# Values estimated by a neural network for real and hypothetical materials

ML-r2SCAN meta-GGA predicts that the (10-3) monoclinic CdMgCa2S4 surface (space group No. 10) (from the bulk band edges) has an ionization potential of 5.2 eV.
ML-r2SCAN meta-GGA predicts that the (100) monoclinic SrScO5As surface (space group No. 15) (from the bulk band edges) has an ionization potential of 6.6 eV.
ML-r²SCAN+rVV10 gives the (120) surface of SrSnAs2 (space group Fdd2) (from the bulk band edges) an ionization potential of 4.4 eV.
ML-HSE06 hybrid DFT gives the (0001) hexagonal Ru2Ca4LiH13 surface (space group No. 194) (from the bulk band edges) an ionization potential of 5.2 eV.
ML-HSE06 hybrid DFT gives the (21-1) surface of MgRe2H12W2O10 (space group C2/c) (from the bulk band edges) an ionization potential of 5.4 eV.
ML-HSE06 hybrid DFT predicts that the (110) orthorhombic silicon disulfide surface (space group No. 72) (from the bulk band edges) has an ionization potential of 6.9 eV.
ML-r²SCAN+U predicts that the (311) monoclinic Co3NiPbO8 surface (space group No. 12) (from the bulk band edges) has an ionization potential of 6.3 eV.
ML-r2SCAN meta-GGA gives the (131) surface of Mg5CdO6 (space group C2/m) (from the bulk band edges) an ionization potential of 4.9 eV.
ML-HSE06 hybrid DFT predicts that the (11-20) hexagonal magnesium titanate surface (space group No. 185) (from the bulk band edges) has an ionization potential of 7.6 eV.
ML-HSE06 hybrid DFT gives the (010) monoclinic LiSrCs4BP2O10 surface (space group No. 8) (from the bulk band edges) an ionization potential of 4.8 eV.
ML-r2SCAN meta-GGA predicts that the (101) face of tetragonal lithium tetrabromopalladate(II) (space group No. 130) (from the bulk band edges) has an ionization potential of 6.4 eV.
ML-r²SCAN+rVV10 gives the (011) orthorhombic In2Cu2TeS3 surface (space group No. 70) (from the bulk band edges) an ionization potential of 5.2 eV.
ML-HSE06 hybrid DFT predicts that the (0001) trigonal V2AcRb3O8 surface (space group No. 164) (from the bulk band edges) has an ionization potential of 6.6 eV.
ML-HSE06 hybrid DFT predicts that the (201) orthorhombic NpRa2N3 surface (space group No. 67) (from the bulk band edges) has an ionization potential of 2.3 eV.
ML-r2SCAN meta-GGA gives the (110) monoclinic Mg2As2SeO6 surface (space group No. 12) (from the bulk band edges) an ionization potential of 6.3 eV.
ML-r²SCAN+rVV10 gives the (132) orthorhombic CuScRaTe3 surface (space group No. 63) (from the bulk band edges) an ionization potential of 4.0 eV.
ML-HSE06 hybrid DFT predicts that the (100) surface of Cs18Br19 (space group P2/m) (from the bulk band edges) has an ionization potential of 5.4 eV.
ML-r²SCAN+rVV10 gives the (2-1-13) rhombohedral Al3Ga2SeI9 surface (space group No. 148) (from the bulk band edges) an ionization potential of 6.2 eV.
ML-HSE06 hybrid DFT gives the (101) orthorhombic CaBa2Se3 surface (space group No. 62) (from the bulk band edges) an ionization potential of 4.7 eV.
ML-HSE06 hybrid DFT gives the (110) surface of TlInS2 (space group I4/mcm) (from the bulk band edges) an ionization potential of 4.8 eV.
ML-r²SCAN+rVV10 gives the (110) surface of CsErCl4 (space group P2/c) (from the bulk band edges) (remark: 4f levels left out) an ionization potential of 7.6 eV.
ML-HSE06 hybrid DFT predicts that the (110) cubic molybdenum dinitride surface (space group No. 227) (from the bulk band edges) has an ionization potential of 6.1 eV.
ML-r²SCAN+U gives the (201) surface of CuMnTeO6 (space group Pna21) (from the bulk band edges) an ionization potential of 6.9 eV.
ML-HSE06 hybrid DFT gives the (0001) trigonal Be2MgN2 surface (space group No. 164) (from the bulk band edges) an ionization potential of 4.9 eV.